Machine-learning estimates, not calculations

According to ML-predicted r²SCAN+rVV10, the hexagonal WN(10-10)/cubic LaPd3(100) interface has a work of interfacial separation of 2.56 J/m2.
According to ML-predicted r²SCAN+rVV10, Pm-3n Mo3Ga(110) on P21/m HfTe3(001) has a work of interfacial separation of 2.32 J/m2.
At the ML-predicted r²SCAN+rVV10 level, P63/mmc Re(0001) on P63/mmc InSe(0001) (remark: this method failed a lab check: work of separation) shows a work of interfacial separation of 0.99 J/m2.
According to ML-predicted r²SCAN+rVV10, P63/mcm Sc5Ge3(10-10) on F-43m CdS(110) (remark: this method failed a lab check: work of separation) has a work of interfacial separation of 2.22 J/m2.
At the ML-predicted r²SCAN+rVV10 level, Fd-3m HfMo2(110) on Pm-3m Fe4N(110) shows a work of interfacial separation of 4.93 J/m2.
According to ML-predicted r²SCAN+rVV10, a Rh(111) coating on polar orthorhombic hafnia-structured ZrO2(100) (remark: this method failed a lab check: a work of adhesion's change between two substrates) has a work of separation (WoS) of 1.6 J/m2.
According to ML-predicted r²SCAN+rVV10, the hexagonal NbSe2(0001)/tetragonal SrHCl(001) interface (remark: this method failed a lab check: work of separation) has a work of interfacial separation of 0.23 J/m2.
At the ML-predicted r²SCAN+rVV10 level, Pnma NiSi(001) on C2/m TiO(20-1) shows a work of interfacial separation of 2.57 J/m2.
At the ML-predicted r²SCAN+rVV10 level, the tetragonal CrO2(100)/orthorhombic MgTe2O5(001) interface (remark: this method failed a lab check: work of separation) shows a work of interfacial separation of 0.6 J/m2.
According to ML-predicted r²SCAN+rVV10, I41md TaAs(101) on F-43m CdSe(110) (remark: this method failed a lab check: work of separation) has a work of interfacial separation of 1.59 J/m2.
According to ML-predicted r²SCAN+rVV10, the cubic PtIn2(111)/trigonal CaMg2Sb2(0001) interface (remark: this method failed a lab check: work of separation) has a work of interfacial separation of 1.49 J/m2.
According to ML-predicted r²SCAN+rVV10, the cubic Nb3Sn(100)/cubic Cu3Au(100) interface has a work of interfacial separation of 3.62 J/m2.
At the ML-predicted r²SCAN+rVV10 level, the cubic Mo3Ga(100)/cubic Mo3Ge(100) interface shows a work of interfacial separation of 5.3 J/m2.
At the ML-predicted r²SCAN+rVV10 level, the W(110) [Im-3m]/orthorhombic Bi2O2S(021) interface (remark: this method failed a lab check: work of separation) shows a work of interfacial separation of 1.9 J/m2.
According to ML-predicted r²SCAN+rVV10, the orthorhombic ZrGe2(001)/cubic NdSe(100) interface has a work of interfacial separation of 1.34 J/m2.
According to ML-predicted r²SCAN+rVV10, the orthorhombic ZrGe(010)/cubic Rb2TeCl6(100) interface (remark: this method failed a lab check: work of separation) has a work of interfacial separation of 0.83 J/m2.
According to ML-predicted r²SCAN+rVV10, P63/mmc Cd(10-10) on Cm InGa3N4(010) [wurtzite (11-20)] (remark: this method failed a lab check: work of separation) has a work of interfacial separation of 1.27 J/m2.
At the ML-predicted r²SCAN+rVV10 level, the cubic Ta(110)/orthorhombic Ni3B(001) interface shows a work of interfacial separation of 4.99 J/m2.
At the ML-predicted r²SCAN+rVV10 level, R-3m RbLuS2(10-11) on F-43m YPtSb(110) shows a work of interfacial separation of 0.69 J/m2.
At the ML-predicted r²SCAN+rVV10 level, Pm-3m LaPd3(111) on Pm-3n Mo3Ge(111) shows a work of interfacial separation of 2.93 J/m2.
At the ML-predicted r²SCAN+rVV10 level, the cubic Fe3Si(111)/hexagonal MnSb(10-11) interface shows a work of interfacial separation of 3.15 J/m2.
According to ML-predicted r²SCAN+rVV10, the hexagonal YSi2(10-11)/rhombohedral RbLuS2(0001) interface (remark: this method failed a lab check: work of separation) has a work of interfacial separation of 0.27 J/m2.
At the ML-predicted r²SCAN+rVV10 level, the cubic NiAl(110)/orthorhombic Ti3B4(001) interface shows a work of interfacial separation of 3.1 J/m2.
According to ML-predicted r²SCAN+rVV10, R-3m RbTmS2(10-14) on R-3m RbYS2(10-14) has a work of interfacial separation of 1.05 J/m2.